ML estimates (not calculations).

According to ML-DFT (r2SCAN), BePd on AlGaN2(10-10) has an interfacial energy σ of 1.06 J/m2.